Surrogate-model predictions for known or invented materials (not first-principles results)

[ML-r2SCAN] tetragonal Zn2PtO4 in P4122, No. 91: longitudinal piezoelectric d constant maximised over direction = 0 pC/N
[ML-r2SCAN] rhombohedral LiCd(NO2)3 in R3, No. 146: longitudinal piezoelectric d constant maximised over direction = 7 pC/N
[ML-r2SCAN] Li2LuSbTeS3 in R3m: longitudinal piezoelectric d constant maximised over direction = 17 pC/N
[ML-r2SCAN+rVV10 and r2SCAN] monoclinic SnHPO3 (stannous phosphite) in Cc, No. 9: longitudinal piezoelectric d constant maximised over direction = 27 pC/N
[ML-r2SCAN] monoclinic CuAlTeS in Cc, No. 9: longitudinal piezoelectric d constant maximised over direction = 1 pC/N
[ML-r2SCAN] tetragonal MgCN2 (magnesium carbodiimide) in I-42d, No. 122: longitudinal piezoelectric d constant maximised over direction = 7 pC/N
[ML-r2SCAN] rhombohedral KZn3Ga2N3O11 in R3, No. 146: longitudinal piezoelectric d constant maximised over direction = 5 pC/N
[ML-r2SCAN] tetragonal ordered HgSn0.5Si0.5P2 in I-4, No. 82: longitudinal piezoelectric d constant maximised over direction = 2 pC/N
[ML-r2SCAN and PBEsol+U] monoclinic CuZnAuSiTeSe2S in P21, No. 4: longitudinal piezoelectric d constant maximised over direction = 4 pC/N
[ML-r2SCAN+U and HSE06] orthorhombic In3CrO6 in Cmc21, No. 36: longitudinal piezoelectric d constant maximised over direction = 5 pC/N
[ML-r2SCAN] tetragonal AgScMo2O8 in I-4, No. 82: longitudinal piezoelectric d constant maximised over direction = 5 pC/N
[ML-r2SCAN] monoclinic LiCuMgSnS4 in Pc, No. 7: longitudinal piezoelectric d constant maximised over direction = 6 pC/N
[ML-r2SCAN] monoclinic PO2H in Cc, No. 9: longitudinal piezoelectric d constant maximised over direction = 15 pC/N
[ML-r2SCAN] hexagonal Rb3SbO3 in P63, No. 173: longitudinal piezoelectric d constant maximised over direction = 4 pC/N
[ML-r2SCAN+rVV10 and r2SCAN] triclinic HgInBTe2Se2 in P1, No. 1: longitudinal piezoelectric d constant maximised over direction = 10 pC/N
[ML-r2SCAN+rVV10 and r2SCAN] tetragonal Na4SnTe4 in P-421c, No. 114: longitudinal piezoelectric d constant maximised over direction = 15 pC/N
[ML-r2SCAN+rVV10 and r2SCAN] AgGaGeTe4 in I-4: longitudinal piezoelectric d constant maximised over direction = 3 pC/N
[ML-r2SCAN+U and HSE06] orthorhombic ScVO2Cl2 in Pmm2, No. 25: longitudinal piezoelectric d constant maximised over direction = 3 pC/N
[ML-r2SCAN] tetragonal KCa(CO2)3 in P42nm, No. 102: longitudinal piezoelectric d constant maximised over direction = 4 pC/N
[ML-r2SCAN] monoclinic Ca2Ni2PdF12 in Pc, No. 7: longitudinal piezoelectric d constant maximised over direction = 2 pC/N
[ML-r2SCAN+rVV10 and r2SCAN] triclinic ZnInGaTe2Se2 in P1, No. 1: longitudinal piezoelectric d constant maximised over direction = 3 pC/N
[ML-r2SCAN+rVV10 and r2SCAN] tetragonal Li2MgSnTe4 in I-4, No. 82: longitudinal piezoelectric d constant maximised over direction = 3 pC/N
[ML-r2SCAN] AgBTeS in I212121: longitudinal piezoelectric d constant maximised over direction = 6 pC/N
[ML-r2SCAN+rVV10 and r2SCAN] AgScTe2 in I-42d: longitudinal piezoelectric d constant maximised over direction = 4 pC/N
[ML-r2SCAN] tetragonal MgGa2PtN4 in I-42m, No. 121: longitudinal piezoelectric d constant maximised over direction = 3 pC/N
[ML-r2SCAN+U and HSE06] rhombohedral BeV2In2Ni3C4O19 in R32, No. 155: longitudinal piezoelectric d constant maximised over direction = 2 pC/N
[ML-r2SCAN+rVV10 and r2SCAN] tetragonal BaPbS4 in I4, No. 79: longitudinal piezoelectric d constant maximised over direction = 13 pC/N
[ML-r2SCAN] monoclinic Na2TaZnSiPO9 in Pc, No. 7: longitudinal piezoelectric d constant maximised over direction = 5 pC/N
[ML-r2SCAN] SrCaAcNbO6 in P1: longitudinal piezoelectric d constant maximised over direction = 5 pC/N
[ML-r2SCAN] tetragonal BaAu2F8 in I422, No. 97: longitudinal piezoelectric d constant maximised over direction = 1 pC/N
[ML-r2SCAN+rVV10 and r2SCAN] tetragonal Cu7AgW4S16 in P4mm, No. 99: longitudinal piezoelectric d constant maximised over direction = 1 pC/N
[ML-r2SCAN] GdCuCr4S8 in F-43m: longitudinal piezoelectric d constant maximised over direction = 2 pC/N